Predictions of a model fitted to DFT for materials that may not exist (not simulated directly):

Calculations on Cl on O's site in K2BaCaNb2O8 (P-3m1) with ML-r²SCAN with HSE06 band edges (remark: further charges may be stable) yield a charge-state transition level (+/0) referenced to the VBM of 4.23 eV.
With ML-r²SCAN+rVV10, we obtain for a neutral I vacancy in HSbI (#2) (I-rich limit) an E_f of 1.77 eV.
Calculations on SrGeSe2 (#15) with ML-r²SCAN+rVV10 yield a predicted electronic band gap of 1.62 eV.
Calculations on the (100) face of Zn9Ir2Ru (#139) with ML-r2SCAN yield a workfunction of 4.49 eV.
With ML-r2SCAN, we obtain for a-Ta2O5-B2O3-Na2O-P2O5 (molar ratio 48:22:17:13) (remark: a learned potential made the glass) a static relative permittivity of 11.2.
With ML-r²SCAN with HSE06's shift, we obtain for a-Te48Se32Al20 (remark: a learned potential made the glass; this method failed a lab check) a predicted Tauc-plot optical bandgap of 0.79 eV.
Calculations on a-Se81Te12B7 with ML-r²SCAN+rVV10 (remark: a learned potential made the glass) yield a mass density (ρ) of 4.32 g/cm^3.
Calculations on a neutral K vacancy in Cd3Ga2K (#191) (K-rich limit) with ML-r2SCAN yield an E_f of 1.39 eV.
Calculations on the (11-2) surface of Cu4TeSe5 (Pm) with ML-r²SCAN+rVV10 yield a surface energy of 0.38 J m-2.
Calculations on La6Al5In5Bi2B6 (P1) with ML-r2SCAN yield a ΔH_f of -0.53 eV/atom.
Calculations on monolayer MoSSe (Se side down) on Ni(100) with ML-r²SCAN+rVV10 yield a work of adhesion W_adh for rigid separation of 1.45 J m-2.
Calculations on the (01-15) surface of PdVSe4 (R-3m) with ML-PBEsol yield a workfunction of 5.37 eV.
With ML-r²SCAN+rVV10, we obtain for the (031) face of Au2Os (#71) a workfunction of 5.26 eV.
Calculations on TlErNb6Br18 (P-31c) with ML-r²SCAN+rVV10 yield an effective mass of holes of 4.8 m₀.
With ML-r²SCAN+rVV10, we obtain for Ge3H14C6S6N10 (#8) a bulk modulus K of 15.2 GPa.
With ML-r²SCAN+rVV10, we obtain for Zn2Rb3KCs4As4 (#166) a predicted electronic band gap of 1.09 eV.